Estimates, from a fitted model

For each compound: ML-estimated IP [eV]; ML-estimated Young's modulus [GPa]
NiAs$_2$Se$_4$ 5.50 46.1
tetragonal TeAs$_2$Si (I$\bar{4}$2d) 5.10 51
Zn$_{0.3}$Sn$_{1.7}$N$_2$ 5.45 168
ZrS$_{1.6}$Se$_{0.4}$ 6.78 63
Ti$_{1.007}$Te$_{0.03}$S$_{1.97}$ 6.34 66
MgS$_{0.7}$O$_{0.3}$ 6.39 140
K$_2$PtC$_4$P$_4$Cl$_2$ 5.95 23.0
KCeSiS$_{0.24}$Se$_{3.76}$ 4.95 36.4